Estimates, from a fitted model

For each compound: ML-estimated band-gap energy [electron volts]; ML-estimated volume per atom [Å³]; ML-estimated thermal conductivity [W/(m K)]; ML-estimated formation enthalpy [eV/at.]; ML-estimated high-frequency dielectric constant
P0.94Ge0.06 = 1.18 22 5.8 -0.02 9.2
Bi1.62In0.38Se3 = 0.57 28 0.57 -0.36 18.0
Ce3Mg0.5Si0.9Ge0.1S7 = 2.40 23 1.10 -2.00 5.5
Sn0.94Ti0.06S2 = 1.96 23 3.05 -0.56 7.2
CdCu2GeSe0.16Te3.84 = 0.81 28 1.89 -0.24 12.0
Ge2Te3 = 1.02 31 3.29 -0.12 13.0
PrCe0.1Lu0.9Se3 = 1.35 26 0.94 -2.10 8.0
Cu0.98Ag0.02GaTe2 = 1.26 27 5.2 -0.36 9.7
Cd0.89Mn0.11Se = 1.97 27 2.74 -0.71 6.3
Na2CdSn2Te6 = 1.14 34 0.54 -0.48 7.9
DyLi0.25Ag0.75Te2 = 1.12 29 0.70 -1.12 9.0
Zr0.08Tl2Te0.92I6 = 1.45 40 0.418 -0.39 7.1
FeI11K3Sr3 = 2.78 41 0.56 -1.59 3.45
Cs2AgLa0.17Sb0.83Br6 (Fm-3m) = 2.23 36 0.346 -1.33 4.73
AgSbPbS2.12Se0.88 = 1.30 24 0.320 -0.33 11.4
Bi0.98As0.02OsS = 0.61 19.5 5.2 -0.18 18.8
Bi3W(FO2)3 (No. 176) = 3.25 13.9 0.97 -1.98 4.77
Cu6AsS5F = 1.46 16.6 0.85 -0.36 7.7
Cd0.27Hg0.73Te = 0.15 34 1.05 -0.24 11.6
Sn0.7Fe0.3S = 0.85 22 0.90 -0.49 14.2
TbSe2 = 0.88 23 9.8 -1.75 11.6
MgGeP2 = 2.08 22 21.5 -0.41 8.2
LiSb3Pb0.5Sn0.5S6 = 1.49 24 0.67 -0.48 9.8
K3Hf2P5S18 = 2.80 25 1.03 -0.90 4.57